formula & space group & theory & largest longitudinal d [pC/N] \\
\hline
hexagonal O3ScY & No. 185 & ML-DFT (r2SCAN) & 1.4 \\
triclinic InPSe3Te & No. 1 & ML-r2SCAN+rVV10 and r2SCAN & 6.8 \\
BaBiHf7O16 & P1 & ML-DFT (r2SCAN) & 13.5 \\
tetragonal AgBiO8W2 & No. 82 & ML-DFT (r2SCAN) & 6.6 \\